Surrogate-model predictions

surrogate HSE06 run on 4H-SiC (P63mc), interstitial K next to interstitial vanadium (V, which isn't a vacancy) finished: binding energy (positive if they attract) (K_i(+1) + vanadium_i(+3) → K_i–vanadium_i(+4)) = -0.99 eV
ML-estimated HSE06 run on α-quartz SiO2, Re_Si substitutional defect with a vacancy left by a missing Si atom as its nearest neighbour finished: binding energy (positive if they attract) (Re_Si(0) + v_Si(-4) → Re_Si–v_Si(-4)) = 1.62 eV
ML-HSE06 run on A-La2O3, 1NN complex of an extra O atom between lattice sites with substitutional W on the La site finished: energy lowering upon pairing, W_La(-3) + O_i(-2) → W_La–O_i(-5) = -0.17 eV
estimated HSE06 run on Hf0.5Zr0.5O2 in hafnia's polar orthorhombic form, with Hf and Zr in alternate (001) planes, nearest-neighbour configuration of one Sc atom in place of a host Hf atom and Y at a site normally held by Zr finished: pair binding energy at total charge -2 = -0.14 eV
ML-estimated HSE06 run on 2H-MoS2, substitutional I on the S site and the Ge_Mo substitutional defect side by side finished: complex binding energy for total charge -1 = 1.09 eV
ML-predicted HSE06 run on polar orthorhombic HfO2, nearest-neighbor pair of a Te_O substitution and substitutional Ag on the Hf sublattice (remark: shallow levels aren't counted) finished: E(+1/-1) − E_VBM = 2.21 eV
ML-predicted r2SCAN run on GaAs (F-43m), F migration by the vacancy mechanism, zinc-blende, on As's site, paired with a vacancy of As, charge +3 finished: activation energy for migration = 2.27 eV
ML-estimated HSE06 run on wurtzite AlN, As on N's site next to Fe on Al's site finished: fixed-charge binding energy (q = +4) = 0.92 eV
ML-estimated HSE06 run on diamond-cubic Ge (Fd-3m), nearest-neighbour pair of W at a site normally held by Ge and a single C atom replacing Ge finished: complex binding energy, C_Ge(0) + W_Ge(+1) → C_Ge–W_Ge(+1) = 0.22 eV
estimated HSE06 run on corundum (Al2O3), nearest-neighbor pair of an extra, interstitial Co atom and La at an Al site (remark: shallow levels aren't counted) finished: +1/0 level, VBM-referenced = 6.55 eV
ML-predicted HSE06 run on m-ZrO2, nearest-neighbor pair of an O atom at an interstitial site and La at a Zr site (remark: shallow levels aren't counted) finished: transition level above valence band (+1/-1) = 1.29 eV
ML-predicted HSE06 run on β-Ga2O3, Na_Ga-Zr_Ga pair (remark: shallow levels aren't counted) finished: transition level above valence band (0/-1) = 1.02 eV
ML-estimated HSE06 run on zinc-blende CdTe (F-43m), one As atom in place of a host Te atom immediately neighbouring a single W atom replacing Cd (remark: shallow levels aren't counted) finished: +1/0 level, VBM-referenced = 1.02 eV
ML-estimated HSE06 run on ZnTe (F-43m), As atom at an interstitial site carrying total charge +1, zinc-blende finished: hopping barrier for long-range diffusion = 0.52 eV
surrogate HSE06 run on In2O3 (Ia-3), Co_int(+1), bixbyite finished: rate-limiting migration barrier = 1.03 eV
ML-predicted HSE06 run on rutile GeO2, complex of substitutional As on the Ge sublattice and Na at a Ge site finished: E_B (neutral) = 3.85 eV
ML-predicted HSE06 run on cubic Sc2O3, complex of one Hf atom in place of a host Sc atom and substitutional P on the O site at nearest-neighbour separation finished: binding energy (Fermi level at mid-gap) = 0.6 eV
ML-predicted HSE06 run on alpha-GaN, Nb_Ga-Sc_Ga complex finished: binding energy (positive if they attract) (Fermi level at the valence band's top) = 0.2 eV